Surrogate-model predictions

1. WB(001) (I4_1/amd)/PbCl2(100) (Pnma): ML-predicted r2SCAN+rVV10 (remark: this method failed a lab check: work of separation) work of interfacial separation 1.12 J m⁻²
2. YTaO4(001) (P2/c)/Si(110) (Fd-3m): ML-predicted r2SCAN+rVV10 work of interfacial separation 1.23 J m⁻²